# Machine-learning estimates for real and hypothetical materials (not simulated directly)

When BeGaAlO4 in Imma is calculated with ML-DFT (r2SCAN), the static permittivity is 9.7. When Sr2CaTi3Si3O13 in No. 156 is calculated with ML-r²SCAN+U and HSE06, the static permittivity is 16.6. We ran ML-r²SCAN+U and HSE06 on NiCsF6 in P-1 and found that its static permittivity is 5.35. We ran ML-DFT (r2SCAN) on K5AgP2 in No. 194 and found that its static permittivity is 10.7.